Machine-learning estimates, not calculations

- rutile TiO$_{2}$, Se diffusing interstitially, q = +2: ML-HSE migration barrier 1.09 eV
- corundum Al$_{2}$O$_{3}$, diffusion of Al-site Nb via Al vacancies, q = -1: ML-estimated HSE migration barrier 2.73 eV
- HfO2 [P21/c], Ru migration by the interstitial mechanism, monoclinic, charge +4: ML-predicted r²SCAN migration barrier 3.24 eV
- ZnO, Fe diffusing interstitially, q = +1: surrogate HSE migration barrier 0.47 eV